Estimated by a model fitted to DFT

Task: estimate the ML-r²SCAN result for interstitial Co diffusion in zincblende GaSb (q=+1).
Answer: migration barrier 0.4 eV

Task: estimate the estimated r²SCAN result for Zn migration by the vacancy mechanism in SiC (F-43m) (3C, on C's site, paired with a vacancy of C, charge -4).
Answer: migration barrier 4.82 eV